Throughout this document, values are a machine-learned model's estimates of what the named functional would produce, not calculations or measurements. Some random noise has been added.

According to ML-HSE06, the pair binding energy for a complex of an interstitial Sc atom and the H interstitial at nearest-neighbour separation in zircon, ZrSiO4 (remark: all defects neutral) equals about 0.72 eV.
ML-HSE06 puts the defect-pair binding energy for the 1NN complex of one As atom in place of a host O atom with a single Bi atom replacing Si in Si2N2O (Cmc21) (remark: all defects neutral) at 4.7 eV.
System: Sn occupying one In site adjacent to a single Mg atom replacing In in InGaAs2 (P-4m2); functional: ML-HSE06; defect-pair binding energy (all species neutral, positive for attraction): 1.1 eV.
The ML-HSE06 prediction for the defect-pair binding energy of the 1NN complex of O on the Se sublattice with a single vanadium atom replacing W in bulk 2H-WSe2 (remark: all defects neutral) is about 0.07 eV.
In this work, the defect-pair binding energy for a single Ru interstitial immediately neighbouring interstitial Sc in orthorhombic Si2N2O (remark: all defects neutral) at the ML-HSE06 level is 2.4 eV.
The association energy (energy released on pairing, with all species neutral) for one B atom in place of a host Al atom with the Fe_Al substitutional defect as its nearest neighbour in α-Al2O3, according to ML-HSE06, is 0.7 eV.
For AlN (P63mc) with substitutional Br on the N site sitting right next to the Cl_i defect (remark: all defects neutral), the defect-pair binding energy expected from ML-HSE06 is 2.41 eV.
For the neutral binding energy (referenced to the two isolated neutral defects, positive if pairing is favoured) of the first-neighbour pair formed by a single O vacancy and the Ti_i defect in anatase TiO2, ML-HSE06 yields 0.0 eV.
If ML-HSE06 is used for InGaZnO4 (P2/m) containing Zn at an interstitial site and an interstitial Cr atom as nearest neighbours (remark: all defects neutral), the resulting pairwise binding energy is -0.73 eV.
Here the binding energy (separated minus paired, all defects neutral) for the P_Ce substitutional defect directly beside an extra Hf atom between lattice sites in CeO2 (Fm-3m) is given by ML-HSE06 as about 3.2 eV.
The ML-HSE06 value of the pair binding energy (neutral charge states, negative if unbound) for the nearest-neighbour configuration of an extra S atom between lattice sites and a single Mg atom replacing Ca in fluorite CaF2 is 2.2 eV.
At the ML-HSE06 level, the pair binding energy (neutral charge states, negative if unbound) for a single C atom replacing B immediately neighbouring an interstitial O atom in BN (F-43m) is 4.2 eV.
ML-HSE06 association energy (energy released on pairing, with all species neutral) for the 1NN complex of one Au atom in an interstitial position with Se on the N sublattice in β-Si3N4: 2.6 eV.
This section concerns the 1NN complex of an extra Al atom between lattice sites with Bi at a site normally held by Sb in zinc-blende GaSb, whose complex binding energy (sum of the two neutral formation energies minus that of the neutral pair) in ML-HSE06 is 0.4 eV.
